Estimates, from a fitted model

"ZnH₂ (zinc hydride)","ML-estimated stiffness coefficient C33","54 gigapascals"